Compound  Method  Remark  Result
K₀.₅Na₀.₅NbO₃/Sr₀.₅Pb₀.₅TiO₃ interface on Ba₀.₅Sr₀.₅Hf₀.₂₅Sn₀.₇₅O₃(001)  an ML model of a dielectric-dependent hybrid+SOC  this method failed a lab check  conduction band offset (Sr₀.₅Pb₀.₅TiO₃ relative to K₀.₅Na₀.₅NbO₃) 0.4 eV
Ba0.5Sr0.5TiO3/K0.5Na0.5NbO3 on CaHfO3(001)  an ML model of a dielectric-dependent hybrid+SOC  this method failed a lab check  conduction band offset (K₀.₅Na₀.₅NbO₃ relative to Ba₀.₅Sr₀.₅TiO₃) -0.4 eV
KTaO₃/PbZr₀.₇₅Sn₀.₂₅O₃ interface on LaScO₃(001)  an ML model of a dielectric-dependent hybrid+SOC  this method failed a lab check  conduction band offset (PbZr₀.₇₅Sn₀.₂₅O₃ relative to KTaO₃) 0.4 eV
SrHf₀.₅Ge₀.₅O₃/Ba₀.₅Ca₀.₅TiO₃ interface on PrScO₃(001)  an ML model of a dielectric-dependent hybrid+SOC  this method failed a lab check  conduction band offset (Ba₀.₅Ca₀.₅TiO₃ relative to SrHf₀.₅Ge₀.₅O₃) -2.8 eV
KTa₀.₂₅Sb₀.₇₅O₃/AgNbO₃ interface on AgNbO₃(001)  an ML model of a dielectric-dependent hybrid+SOC  this method failed a lab check  conduction band offset (AgNbO₃ relative to KTa₀.₂₅Sb₀.₇₅O₃) 0.1 eV
PbHf₀.₅Ti₀.₅O₃/CaZr₀.₇₅Hf₀.₂₅O₃ interface on YInO₃(001)  an ML model of a dielectric-dependent hybrid+SOC  this method failed a lab check  conduction band offset (CaZr₀.₇₅Hf₀.₂₅O₃ relative to PbHf₀.₅Ti₀.₅O₃) 1.7 eV
SrHfO₃/KTa₀.₂₅Nb₀.₇₅O₃ interface on PbHf₀.₇₅Sn₀.₂₅O₃(001)  an ML model of a dielectric-dependent hybrid+SOC  this method failed a lab check  conduction band offset (KTa₀.₂₅Nb₀.₇₅O₃ relative to SrHfO₃) -2.9 eV
SrZrO₃/BaZr₀.₇₅Hf₀.₂₅O₃ interface on KTaO₃(001)  an ML model of a dielectric-dependent hybrid+SOC  this method failed a lab check  conduction band offset (BaZr₀.₇₅Hf₀.₂₅O₃ relative to SrZrO₃) -0.5 eV
SrHfO₃/PbHfO₃ interface on Ba₀.₅Sr₀.₅ZrO₃(001)  an ML model of a dielectric-dependent hybrid+SOC  this method failed a lab check  conduction band offset (PbHfO₃ relative to SrHfO₃) -1.7 eV
La₀.₅Bi₀.₅ScO₃/La₀.₅Bi₀.₅LuO₃ interface on KTaO₃(001)  an ML model of a dielectric-dependent hybrid+SOC  this method failed a lab check  conduction band offset (La₀.₅Bi₀.₅LuO₃ relative to La₀.₅Bi₀.₅ScO₃) 0.2 eV
Sr₀.₅Pb₀.₅ZrO₃/PbHf₀.₂₅Sn₀.₇₅O₃ interface on LaYO₃(001)  an ML model of a dielectric-dependent hybrid+SOC  this method failed a lab check  conduction band offset (PbHf₀.₂₅Sn₀.₇₅O₃ relative to Sr₀.₅Pb₀.₅ZrO₃) -1.3 eV
La₀.₅Y₀.₅Al₀.₅In₀.₅O₃/AgTa₀.₂₅Nb₀.₇₅O₃ interface on PbZr₀.₂₅Ge₀.₇₅O₃(001)  an ML model of a dielectric-dependent hybrid+SOC  this method failed a lab check  conduction band offset (AgTa₀.₂₅Nb₀.₇₅O₃ relative to La₀.₅Y₀.₅Al₀.₅In₀.₅O₃) -3.1 eV
β-Al1.25In0.25Ga0.5O3/β-Al0.75Ga1.25O3 on β-Al0.75In0.25GaO3(010)  an ML model of a dielectric-dependent hybrid+SOC  this method failed a lab check  conduction band offset (β-Al₀.₇₅Ga₁.₂₅O₃ relative to β-Al₁.₂₅In₀.₂₅Ga₀.₅O₃) 0.0 eV
K₀.₅Ag₀.₅NbO₃/KNbO₃ interface on Ba₀.₅Pb₀.₅TiO₃(001)  an ML model of a dielectric-dependent hybrid+SOC  this method failed a lab check  conduction band offset (KNbO₃ relative to K₀.₅Ag₀.₅NbO₃) -0.1 eV
SrZr₀.₂₅Sn₀.₇₅O₃/SrSnO₃ interface on PrScO₃(001)  an ML model of a dielectric-dependent hybrid+SOC  this method failed a lab check  conduction band offset (SrSnO₃ relative to SrZr₀.₂₅Sn₀.₇₅O₃) -1.1 eV
Ba₀.₅Pb₀.₅ZrO₃/Ba₀.₅Sr₀.₅Hf₀.₇₅Sn₀.₂₅O₃ interface on La₀.₅Y₀.₅ScO₃(001)  an ML model of a dielectric-dependent hybrid+SOC  this method failed a lab check  conduction band offset (Ba₀.₅Sr₀.₅Hf₀.₇₅Sn₀.₂₅O₃ relative to Ba₀.₅Pb₀.₅ZrO₃) 1.4 eV